Estimates for ideal, clean interfaces

Task: estimate the estimated r2SCAN+rVV10 result for a hexagonal Ti$_3$Al(0001)/orthorhombic LaFeO$_3$(110) junction (remark: this method failed a lab check: work of separation).
Answer: work of separation 3.05 J/m²

Q: What does estimated r2SCAN+rVV10 give for Zr(0001) on Si3N4(0001) (β-silicon nitride structure) (remark: this method failed its lab check)?
A: The work of separation is 3.61 J/m².

Q: What does estimated r2SCAN+rVV10 give for an orthorhombic MoP$_2$(021)/monoclinic Ba$_2$Bi$_2$O$_5$(100) junction (remark: this method failed a lab check: work of separation)?
A: The work of separation is 1.28 J/m².

Task: estimate the estimated r2SCAN+rVV10 result for P21212 Pd7Se4(100) on Fm-3m Au(100).
Answer: work of separation 2.14 J/m²

Task: estimate the estimated r2SCAN+rVV10 result for a cubic InTe(111)/TiSi$_2$(111) [Fddd] junction.
Answer: work of separation 1.15 J/m²

Task: estimate the estimated r2SCAN+rVV10 result for a cubic ScPt(110)/tetragonal Ta$_2$Ni(211) junction.
Answer: work of separation 3.62 J/m²

Q: What does estimated r2SCAN+rVV10 give for a cubic MgCu$_2$(100)/cubic La(110) junction?
A: The work of separation is 2.53 J/m².

Task: estimate the estimated r2SCAN+rVV10 result for a cubic Rb$_2$Te(111)/rhombohedral MgAl$_2$Se$_4$(0001) junction.
Answer: work of separation 0.16 J/m²

Task: estimate the estimated r2SCAN+rVV10 result for a cubic Ge(111)/cubic InP(111)B junction.
Answer: work of separation 1.82 J/m²

Q: What does estimated r2SCAN+rVV10 give for an orthorhombic TlI(010)/trigonal CaSb$_2$O$_6$(10$\bar{1}$1) junction?
A: The work of separation is 0.42 J/m².

Task: estimate the estimated r2SCAN+rVV10 result for P63/mmc NiSb(10-10) on Pm-3n Nb3Ge(100).
Answer: work of separation 2.96 J/m²

Q: What does estimated r2SCAN+rVV10 give for an orthorhombic AuSn$_4$(010)/orthorhombic Ca$_2$SnO$_4$(101) junction (remark: this method failed a lab check: work of separation)?
A: The work of separation is 0.81 J/m².

Q: What does estimated r2SCAN+rVV10 give for a cubic Pd$_3$Sn(100)/cubic ZnS(100) junction (remark: this method failed a lab check: work of separation)?
A: The work of separation is 1.68 J/m².

Task: estimate the estimated r2SCAN+rVV10 result for a tetragonal MnIr(110)/hexagonal AuSn(0001) junction.
Answer: work of separation 2.99 J/m²

Task: estimate the estimated r2SCAN+rVV10 result for Fm-3m Pt(100) on P-4m2 InGaAs2(100) [zincblende (110)] (remark: this method failed a lab check: work of separation).
Answer: work of separation 3.05 J/m²

Q: What does estimated r2SCAN+rVV10 give for P21/c Co2Al9(101) on Pnnm FeAs2(001) (remark: this method failed a lab check: work of separation)?
A: The work of separation is 2.75 J/m².

Task: estimate the estimated r2SCAN+rVV10 result for Al(001) on Mo2N(100) (anti-anatase structure) (remark: this method has passed no lab check, and failed one on pairs that react).
Answer: work of separation 2.86 J/m²

Q: What does estimated r2SCAN+rVV10 give for a tetragonal MgF$_2$(100)/monoclinic Ag$_2$SiS$_3$(001) junction?
A: The work of separation is 0.26 J/m².

Q: What does estimated r2SCAN+rVV10 give for a hexagonal LaGa$_2$(10$\bar{1}$1)/hexagonal MnSb(10$\bar{1}$0) junction?
A: The work of separation is 1.56 J/m².

Task: estimate the estimated r2SCAN+rVV10 result for a TiSi$_2$(010) [Fddd]/orthorhombic Si$_2$CN$_4$(100) junction (remark: this method failed a lab check: work of separation).
Answer: work of separation 1.43 J/m²

Q: What does estimated r2SCAN+rVV10 give for a cubic V$_3$Ge(100)/monoclinic ZnSiO$_3$(110) junction (remark: this method failed a lab check: work of separation)?
A: The work of separation is 2.14 J/m².

Q: What does estimated r2SCAN+rVV10 give for an orthorhombic ZrSi(111)/tetragonal In(001) junction?
A: The work of separation is 1.53 J/m².

Task: estimate the estimated r2SCAN+rVV10 result for a tetragonal Th$_2$N$_2$Te(103)/cubic DyNiSb(110) junction.
Answer: work of separation 1.22 J/m²

Q: What does estimated r2SCAN+rVV10 give for a rhombohedral Ni$_3$S$_2$(21$\bar{3}$1)/tetragonal MoO$_2$(100) junction?
A: The work of separation is 0.41 J/m².